Properties predicted by machine learning for possibly hypothetical materials (not calculations):

Calculations on the (001) facet of CaGe2 (No. 62) (from the bulk band edges) with ML-r2SCAN meta-GGA yield an ionisation energy of 3.4 eV.
Calculations on the (110) surface of WO3 (P21/c) (from the bulk band edges) with ML-r2SCAN meta-GGA yield an ionisation energy of 8.6 eV.
With ML-r2SCAN meta-GGA, we obtain for the (100) facet of Cu2MgSiTeS3 (No. 2) (from the bulk band edges) an ionisation energy of 5.1 eV.
Calculations on the (010) facet of Ac2Te2O7 (No. 14) (from the bulk band edges) with ML-r2SCAN meta-GGA yield an ionisation energy of 5.8 eV.
Calculations on the (10-1) facet of Sr2RuSbO6 (No. 14) (from the bulk band edges) with ML-HSE06 hybrid DFT yield an ionisation energy of 5.4 eV.
Calculations on the (40-1) surface of Ba2Bi2O2Se3 (C2/m) (from the bulk band edges) with ML-HSE06 hybrid DFT yield an ionisation energy of 4.9 eV.
Calculations on the (001) surface of Mn2TaN3 (C2/c) (from the bulk band edges) with ML-HSE06 hybrid DFT yield an ionisation energy of 4.9 eV.
With ML-HSE06 hybrid DFT, we obtain for the (120) facet of ε-Fe2O3 (from the bulk band edges) an ionisation energy of 7.7 eV.
Calculations on the (21-31) facet of MgPdO3 (No. 148) (from the bulk band edges) with ML-r2SCAN meta-GGA yield an ionisation energy of 7.3 eV.
With ML-HSE06 hybrid DFT, we obtain for the (010) surface of GdTaO4 (P2/c) (from the bulk band edges) an ionisation energy of 8.6 eV.
Calculations on the (0001) facet of K2BeSr(PO4)2 (No. 147) (from the bulk band edges) with ML-r2SCAN meta-GGA yield an ionisation energy of 5.7 eV.
With ML-HSE06 hybrid DFT, we obtain for the (103) facet of K2AuPuO6 (No. 139) (from the bulk band edges) an ionisation energy of 7.0 eV.
Calculations on the (010) facet of Ag2CdGeSe2Te2 (No. 42) (from the bulk band edges) with ML-HSE06 hybrid DFT yield an ionisation energy of 5.7 eV.
With ML-HSE06 hybrid DFT, we obtain for the (10-2) facet of CuAl2(P2O7)2 (No. 14) (from the bulk band edges) an ionisation energy of 9.4 eV.
With ML-HSE06 hybrid DFT, we obtain for the (201) surface of GaOF (P41212) (from the bulk band edges) an ionisation energy of 10.0 eV.
With ML-HSE06 hybrid DFT, we obtain for the (010) facet of Al13Sb3P10 (No. 15) (from the bulk band edges) an ionisation energy of 5.6 eV.